Surrogate-model predictions

Task: estimate the ML-HSE06 result for interstitial Li next to interstitial N in monoclinic HfO2 (space group P21/c).
Answer: binding energy Eb (Li_i^{+} + N_i^{+} → (Li_i-N_i)^{2+}, positive = bound) 0.04 eV

Task: estimate the ML-HSE06 result for the gallium-magnesium pair (Ga_C–Mg_Si) in 3C-silicon carbide (remark: shallow levels aren't counted).
Answer: transition level ε(2−/−) measured from the VBM 2.07 eV

Task: estimate the surrogate r2SCAN result for oxygen-vacancy-assisted migration of oxygen-site silicon in corundum alumina (space group R-3c) (2- charge state).
Answer: migration barrier 5 eV

Task: estimate the estimated HSE06 result for the copper-sulfur pair (Cu_La–S_O) in A-type lanthanum oxide (remark: shallow levels aren't counted).
Answer: transition level ε(4+/6+) measured from the VBM 0.86 eV

Q: What does ML-estimated HSE06 give for interstitial K next to interstitial O in HfZrO4 (space group Pc) (an ordered alloy)?
A: The binding energy Eb (K_i^{-} + O_i^{2-} → (K_i-O_i)^{3-}, positive = bound) is 0.48 eV.

Task: estimate the surrogate HSE06 result for diffusion of interstitial sulfur in zincblende gallium arsenide (space group F-43m) (2- charge state).
Answer: migration barrier 1.1 eV

Q: What does estimated HSE06 give for the lithium-tungsten pair (Li_Ga–W_Ga) in cubic gallium phosphide?
A: The binding energy Eb (Li_Ga^{2-} + W_Ga^{2+} → (Li_Ga-W_Ga)^{0}, positive = bound) is 1.46 eV.

Task: estimate the surrogate HSE06 result for the potassium-magnesium pair (K_Si–Mg_Si) in c-silicon (remark: shallow levels aren't counted).
Answer: transition level ε(−/0) measured from the VBM 0.74 eV

Task: estimate the ML-estimated HSE06 result for Te on Ge's site next to interstitial Ge in diamond-cubic Ge (space group Fd-3m) (remark: shallow levels aren't counted).
Answer: transition level ε(+/2+) measured from the VBM 0.47 eV

Q: What does ML-predicted HSE06 give for the yttrium-cobalt pair (Y_Zn–Co_i) in monoclinic IGZO (space group P2/m) (an ordered alloy)?
A: The binding energy Eb (Y_Zn^{+} + Co_i^{2+} → (Y_Zn-Co_i)^{3+}, positive = bound) is -0.74 eV.

Q: What does ML-HSE06 give for Br on N's site next to K on Al's site in wurtzite AlN (space group P63mc)?
A: The binding energy Eb (neutral pair from neutral constituents, positive = bound) is 7.9 eV.

Q: What does ML-HSE06 give for the aluminum-molybdenum pair (Al_Y–Mo_Y) in bixbyite yttrium oxide (remark: shallow levels aren't counted)?
A: The transition level ε(−/0) measured from the VBM is 4.91 eV.